Learned estimates of DFT results (not calculations)

With ML-r²SCAN shifted to the HSE06 gap, we obtain for Li5LaCl8 in Cmmm an Abbe's number of 48.4.
Calculations on triclinic LaGdTl2Se4O16 in No. 2 with ML-r²SCAN shifted to the HSE06 gap yield an Abbe's number of 39.7.
Calculations on orthorhombic Na3Gd(TiO3)3 in No. 40 with ML-r²SCAN shifted to the HSE06 gap yield an Abbe's number of 24.3.
Calculations on Rb2RhO4 in C2/m with ML-r²SCAN shifted to the HSE06 gap yield an Abbe's number of 6.02.
Calculations on orthorhombic BaLaBiSe4 in No. 74 with ML-r²SCAN shifted to the HSE06 gap with spin–orbit coupling yield an Abbe's number of 5.39.
Calculations on orthorhombic Cs3KRb2Cd3H12 in No. 63 with ML-r²SCAN shifted to the HSE06 gap yield an Abbe's number of 20.4.
Calculations on Cu2CoSiO5 in C2/m with ML-r²SCAN+U shifted to the HSE06 gap yield an Abbe's number of 16.9.
With ML-r²SCAN shifted to the HSE06 gap with spin–orbit coupling, we obtain for triclinic Tl2Se2O7 in No. 1 an Abbe's number of 24.5.
Calculations on triclinic C14H9LaN2O10 in No. 2 with ML-r²SCAN+rVV10 shifted to the HSE06 gap yield an Abbe's number of 18.4.
With ML-r²SCAN+U shifted to the HSE06 gap, we obtain for orthorhombic Sr6ZnFeO8 in No. 65 an Abbe's number of 25.8.
With ML-r²SCAN shifted to the HSE06 gap, we obtain for triclinic ZnPuF6 in No. 2 an Abbe's number of 56.7.
Calculations on Ba3Al2HfO8 in Imm2 with ML-r²SCAN shifted to the HSE06 gap yield an Abbe's number of 44.2.
Calculations on monoclinic C3H5TlN4O3S in No. 14 with ML-r²SCAN+rVV10 shifted to the HSE06 gap yield an Abbe's number of 34.3.
Calculations on monoclinic RbSnBr2F in No. 11 with ML-r²SCAN+rVV10 shifted to the HSE06 gap yield an Abbe's number of 14.3.
Calculations on tetragonal RbK3Te2 in No. 115 with ML-r²SCAN+rVV10 shifted to the HSE06 gap yield an Abbe's number of 10.0.
With ML-r²SCAN shifted to the HSE06 gap, we obtain for AcAlSeO6 in P312 an Abbe's number of 47.8.